tetragonal cerium rhodium platinum germanide (Ce3Rh2Pt2Ge4) (space group P4_2/mmc, tetragonal); ML-r²SCAN; resistivity times mean free path along worst axis 47.6 ×10⁻¹⁶ Ω m²
La4Pd3Ga (space group Pmm2); ML-r²SCAN; Young's modulus 43.5 GPa
triclinic francium cesium manganese iodide (FrCs3Mn4I12) (space group P-1, triclinic); ML-r²SCAN+rVV10; distance to the next valence band 0.010 eV
Sc6BiPd2Pt3 (space group P-3m1); ML-r²SCAN; density 9.2 g/cm³
orthorhombic rubidium rhenium oxide (Rb3ReO3) (space group Cmcm, orthorhombic); ML-r²SCAN shifted to the HSE06 gap; onset of direct absorption at 10 per μm 3.86 eV
monoclinic potassium copper fluoride (KCu3F8) (space group C2/m, monoclinic); ML-r²SCAN with spin–orbit coupling; conduction spin splitting 0.0 meV
NbW2Ir3 (space group P4/mmm); ML-r²SCAN; states at Fermi level 0.535 per eV per atom
orthorhombic K2Zr6B3HN12 (space group Amm2, orthorhombic); ML-r²SCAN; mean phonon frequency 490 cm-1
F-43m AlSb(110) grown on P-3m1 BaMg2P2(0001); ML-r²SCAN+rVV10; interface dipole 1.26 eV
rhombohedral Y8Si3AuS4 (space group R-3m, rhombohedral); ML-r²SCAN; states at Fermi level 0.418 per eV per atom
monoclinic calcium gold silicide (Ca2AuSi2) (space group C2/m, monoclinic); ML-r²SCAN; least unscreened plasma energy over polarisations 2.07 eV
trigonal Ca3Y9Co21As10Rh2 (space group P3m1, trigonal); ML-r²SCAN; highest plasma frequency 2.07 eV
GdMg (space group Cmcm); ML-r²SCAN; states at the Fermi level 0.76 per eV per atom
Cr2Se (space group P-62m); ML-r²SCAN; Poisson ratio 0.304
orthorhombic intermetallic MgAuGa2Ta (space group Imm2, orthorhombic); ML-r²SCAN; interband ε2 (2 eV) 21.6
triclinic YScO2(O2) (space group P-1, triclinic); ML-r²SCAN; distance to the next valence band 0.103 eV
tetragonal Ni6As3O2 (space group I4/mmm, tetragonal); ML-r²SCAN; bulk over shear modulus 4.47
Fd-3m TiW(111) [bcc (111)] on a C2/m MnPS3(001) substrate; ML-r²SCAN+rVV10 with HSE06 band edges (remark: this method failed a lab check); hole barrier 1.78 eV
monoclinic SrLaVSnO6 (space group Pc, monoclinic); ML-r²SCAN+U; predicted least direct gap slope with log volume 1.09 eV
orthorhombic Fe4SnAsP2 (space group Pmm2, orthorhombic); ML-r²SCAN; elastic constant (C11) 188 GPa
HfCu2Al5 (space group Immm); ML-r²SCAN; Young's modulus 164 GPa
orthorhombic intermetallic La2RuNi6 (space group Pbam, orthorhombic); ML-r²SCAN; least unscreened plasma energy over polarisations 2.30 eV
monoclinic calcium magnesium zinc arsenide (Ca2MgZn2As4) (space group P2_1, monoclinic); ML-HSE06; predicted least direct gap 0.73 eV
Cr2BiAu4F10 (space group I422); ML-r²SCAN; hydrostatic bulk modulus 63 GPa